Pt3S8 (Fmm2, #42) by ML-DFT-r2SCAN -> Drude plasma frequency 1.90 eV
Ga4TeSe3 (P3m1) by ML-r²SCAN+rVV10 (remark: without LO-TO splitting) -> highest Γ-point phonon frequency 305 cm-1
In0.625Ga0.375As0.125P0.875/In0.375Al0.625As0.5Sb0.5 on GaSb(001) by ML-HSE06 + SOC (remark: this method failed a lab check) -> valence-band edge of In0.625Ga0.375As0.125P0.875 above that of In0.375Al0.625As0.5Sb0.5 -0.13 eV
Tc2YBr5 (Amm2) by ML-r²SCAN+rVV10 -> electron effective mass m* 2.56 m₀
MgCdSeS (Pnnm, #58) by ML-G0W0 with spin-orbit coupling -> predicted band gap 3.22 eV
Rb2Nb2O5 (P4/mmm) by ML-r²SCAN+U -> Drude plasma frequency 3.23 eV
La3Hf5Al5Ga4 (P-62m, #189), Al_Hf + Hf_Al antisite pair, charge: 0 by ML-DFT-r2SCAN -> close anti-site pair energy 1.27 eV
LaMgAlP2O5 (P321, #150) by ML-r²SCAN+rVV10 -> bulk elastic modulus 120 GPa
Zn2GeSiP4 (I-4, #82), Si(Zn) by ML-r²SCAN with HSE06 band edges (remark: further charges may be stable) -> transition level ε(0/+) measured from the VBM 1.62 eV
amorphous Ge10Sb26Se18S46 by ML-r²SCAN+rVV10 (remark: a learned potential made the glass) -> energy of formation ΔEf -0.20 eV per atom
LaMg(110) (Pm-3m) on an AlInP2(001) (P-4m2) [zincblende (100)] substrate by ML-r²SCAN+rVV10 (remark: this method failed a lab check) -> work per unit area to separate the interface into two free surfaces 2.02 J/m2
amorphous Si21Sb19Se60 by ML-r²SCAN with HSE06's shift (remark: a learned potential made the glass; this method failed a lab check) -> predicted optical gap E_opt from Tauc extrapolation 1.76 eV